rhombohedral Sr<sub>8</sub>Sm<sub>4</sub>SbAs<sub>3</sub>O<sub>24</sub> [#160] / ML-r2SCAN / hole effective mass m<sub>p</sub>*: 4.8 m_e
PbHf<sub>x</sub>Ti<sub>1−x</sub>O<sub>3</sub> (x = 0.25)/Sr<sub>x</sub>Ca<sub>1−x</sub>HfO<sub>3</sub> (x = 0.5) heterojunction on a (001) NaNbO<sub>3</sub> substrate / an ML model of a dielectric-dependent hybrid+SOC (remark: this method failed a lab check) / conduction band offset ΔE<sub>c</sub> (positive if lower in PbHf<sub>0.25</sub>Ti<sub>0.75</sub>O<sub>3</sub>): 2.59 eV
La [Fd-3m], dilute Ir solute / ML-r2SCAN / heat of solution ΔH<sub>sol</sub> from the pure element: -0.99 eV
tetragonal CaIn<sub>4</sub>Sn<sub>2</sub>Bi<sub>4</sub> [#107] / ML-r2SCAN+rVV10 / predicted band gap: 0.00 eV
Sr2(TeO4)2·H2O [P31], carriers: electrons / ML-HSE06 with spin-orbit coupling where it matters, over all directions / CBM effective mass: 0.59 m_e
CaTb3Ni4 [I-4m2] / ML-r2SCAN, quasi-harmonic to first order / direction-averaged linear expansion coefficient α<sub>L</sub>(300 K) computed with the r2SCAN functional: 12.7 ppm/°C
non-crystalline Zr-Al (23 at.% Al, balance Zr) / ML-r2SCAN (remark: a learned potential made the glass; the modulus is about 15% above a fully relaxed glass's) / modulus of elasticity: 86 GPa
P-3m1 Pr2O2Se(01-11) on F-43m BP(100) / ML-r2SCAN+rVV10 (remark: this method failed a lab check) / work of separation (WoS): 1.39 J/m²
glassy silicon tantalum lanthanum oxide (Ta/(Si+Ta+La) = 0.28, La/(Si+Ta+La) = 0.19) / an ML model of a learned potential / specific mass: 4.54 g/cm3
rhombohedral CdIn<sub>4</sub>P<sub>4</sub>S [#160], Nb replacing S / ML-r2SCAN+rVV10 with HSE06 band edges (remark: further charges may be stable) / (0/-) thermodynamic transition level above the valence band edge: 0.88 eV
Zn<sub>x</sub>Cd<sub>1−x</sub>Se (x = 0.4375)/Zn<sub>0.4375</sub>Cd<sub>0.1875</sub>Mg<sub>0.375</sub>S<sub>0.375</sub>Se<sub>0.625</sub> heterojunction on a (110) In<sub>0.1875</sub>Ga<sub>0.8125</sub>As substrate / ML-HSE06+SOC (remark: this method failed a lab check) / valence band offset ΔE<sub>v</sub> (positive if lower in Zn<sub>0.4375</sub>Cd<sub>0.1875</sub>Mg<sub>0.375</sub>S<sub>0.375</sub>Se<sub>0.625</sub>): 0.60 eV
ScAg2In [Fm-3m], neutral In vacancy, In-rich / ML-r2SCAN / E<sub>f</sub>: 2.08 eV